Calculated results with some random noise added

approximate HSE06 gives the Cd_In-Mg_In complex in ZB InP an equilibrium binding energy at the conduction band's bottom of 0.13 eV.